# Values estimated by a neural network for materials that may not exist

| formula | symmetry | system | functional | remark | result |
|---|---|---|---|---|---|
| Y3AlC3 | Pmma | - | ML-r2SCAN+D4 | - | predicted band-gap energy 0.00 eV |
| amorphous Si27.4P9.1O35.6N28 | - | - | ML-r2SCAN+rVV10 | a learned potential made the glass | Young's modulus 135 GPa |
| K3Sb (10-11) with a Nb (110) overlayer | - | - | ML-r2SCAN+rVV10 with HSE06 band edges | this method failed a lab check | Schottky barrier to the conduction band -0.28 eV |
| K2UNp2Se6 | C2/m | (111) facet | ML-r2SCAN+rVV10 | - | valence band maximum below the vacuum level 3.80 eV |
| amorphous germanium-tellurium-selenium (15 at.% Ge, 65 at.% Te and 20 at.% Se) | - | - | ML-r2SCAN+rVV10 | a learned potential made the glass | Young's modulus 18.0 GPa |
| ScTa2N3 | R-3m | (01-15) facet | ML-RPBE | - | H adsorption energy (RPBE) -0.96 eV |
| Ca16Sc3Co4Al | R3m | - | ML-r2SCAN | - | predicted band-gap energy 0.00 eV |
| CuNiFeF6 | P42nm | at 300 K | ML-r2SCAN+U | - | lattice thermal conductivity κ_pure of isotopically pure material 4.1 W/(m·K) |
| amorphous Si-La-Hf-Ti-O (cation ratio Si:La:Hf:Ti = 40:31:16:13) | - | - | ML-r2SCAN+rVV10 | a learned potential made the glass | Young's modulus 85 GPa |
| Zn2MnSnO6 | Pnnm | - | ML-r2SCAN+U | - | predicted band-gap energy 1.81 eV |
| P-3m1 SnS2(0001) on I-42d CuInSe2(103) | - | - | ML-r2SCAN+rVV10 | this method failed a lab check | work of separation W_sep 0.23 J/m² |
| RbScInAgO4 | I-42d | - | ML-r2SCAN+rVV10 | without LO-TO splitting | top zone-centre optical mode 682 1/cm |
| SnS2 monolayer supported on Bi (01-12) | - | - | ML-r2SCAN+rVV10 | - | unrelaxed work of separation W_sep 0.34 J/m² |
| TlSc5O8 | C2/m | - | ML-r2SCAN | - | shear modulus 55 GPa |
| interface of PbTiO3 with K0.5Ag0.5Ta0.25Nb0.75O3 (substrate: SrTiO3(001)) | - | - | an ML model of a dielectric-dependent hybrid with spin–orbit coupling | this method failed a lab check | hole barrier from the first layer into the second layer 0.72 eV |
| MnCrVO6 | P-1 | (010) facet, from the bulk band edges | ML-HSE06 | - | valence band maximum below the vacuum level 7.69 eV |
| NiBr2 (0001) with a ThP (100) overlayer | - | - | ML-r2SCAN+rVV10 with HSE06 band edges | this method failed a lab check | Schottky barrier to the conduction band 0.97 eV |
| defect chalcopyrite HgAl2S4 | - | (100) facet | ML-r2SCAN | - | valence band maximum below the vacuum level 6.64 eV |
| TiTaSbO6 | Cc | - | ML-r2SCAN | - | r2SCAN electronic dielectric constant 5.54 |
| Cr3Bi2Te2 | C2/m | - | ML-r2SCAN | - | intraband plasma frequency 2.47 eV |
| RbCoMn2O6 | P-31m | - | ML-r2SCAN+U+rVV10 | - | shear modulus 38.6 GPa |
| Sn7SiO16 | Immm | (001) facet | ML-r2SCAN | - | valence band maximum below the vacuum level 7.56 eV |
| In2Te2O | Imm2 | (010) facet, from the bulk band edges | ML-HSE06 | - | valence band maximum below the vacuum level 6.03 eV |
| Mg4Cd2N | I41/amd | - | ML-r2SCAN | - | bulk modulus B 66 GPa |